Estimated by a model fitted to DFT

| compound | symmetry | case | theory | remark | result |
|---|---|---|---|---|---|
| α-Al2O3 | - | complex of a Be_Al substitution and germanium at an aluminum site | estimated HSE06 | - | binding energy of the -2 complex -0.25 eV |
| zinc-blende AlAs | F-43m | complex of B in place of one Al atom and W on the Al site | ML-estimated HSE06 | - | binding energy of the +2 complex 0.09 eV |
| β-Ga2O3 | C2/m | single Nb atom replacing Ga in the first coordination shell of K substituting for Ga | surrogate HSE06 | shallow levels aren't counted | energy of the +1/0 transition above the valence band top 0.95 eV |
| alpha-quartz SiO2 | P3221 | Zr_Si-Fe_i pair | surrogate HSE06 | shallow levels aren't counted | ε(+1/0) − E_V 4.15 eV |
| zincite (ZnO) | - | As_O substitution paired with Ga at a Zn site | ML-estimated HSE06 | - | binding energy associated with As_O(-1) + Ga_Zn(+1) → As_O–Ga_Zn(0) 0.9 eV |
| bixbyite Sc2O3 | - | complex of the scandium vacancy and a potassium atom at an interstitial site | ML-estimated HSE06 | shallow levels aren't counted | +1/-2 charge-state transition energy above the VBM 1.48 eV |
| α-BeO | - | single Ag atom replacing Be in the first coordination shell of a single As atom replacing O | ML-predicted HSE06 | shallow levels aren't counted | transition level above valence band (+1/0) 2.84 eV |
| wurtzite GaN | P63mc | nearest-neighbour pair of the Cu_i defect and As occupying one N site | estimated HSE06 | shallow levels aren't counted | thermodynamic charge transition level (+2/+1) from the valence band 0.7 eV |
| rutile TiO2 | - | As_O-W_Ti complex | ML-predicted HSE06 | shallow levels aren't counted | transition level for 0/-1 relative to the VBM 3.09 eV |
| hexagonal La2O3 | - | Ca-on-La substitution immediately neighbouring a single Fe atom replacing La | ML-estimated HSE06 | shallow levels aren't counted | transition level below conduction band (+1/0) 4.51 eV |
| 4H-SiC | - | interstitial N atom in the +2 charge state | ML-estimated r2SCAN | - | kinetic barrier to long-range diffusion 2.51 eV |
| β-Si3N4 | - | one Be atom in place of a host Si atom adjacent to B substituting for Si | ML-predicted HSE06 | - | association energy for B_Si(-1) + Be_Si(-1) → B_Si–Be_Si(-2) -0.1 eV |
| polar orthorhombic HfO2 | - | interstitial Co beside Na on the Hf site | ML-HSE06 | - | fixed-charge binding energy (q = +2) 1.6 eV |
| Cu2O | Pn-3m | Mo on interstitial sites with charge +3, cuprite | estimated r2SCAN | - | energy barrier for diffusion (excluding formation) 0.99 eV |
| Hf0.5Zr0.5O2 in hafnia's polar orthorhombic form, with Hf and Zr in alternate (001) planes | - | Ba_Hf-Ga_O pair | surrogate HSE06 | - | charge-conserving binding energy for Ba_Hf(-1) + Ga_O(+5) → Ba_Hf–Ga_O(+4) 2.15 eV |
| monoclinic ZrO2 | P21/c | S_O-Y_Zr pair | surrogate HSE06 | - | binding energy of the neutral pair 1.41 eV |